At the ML-r²SCAN level, orthorhombic HfPd2Pt6 in Immm, No. 71 shows an average linear thermal expansion coefficient at 300 K of 9.6 ×10⁻⁶ K⁻¹. According to ML-r²SCAN, orthorhombic Cu14NiSn2Au2 in Fmm2, No. 42 has an average linear thermal expansion coefficient at 300 K of 17.3 ×10⁻⁶ K⁻¹.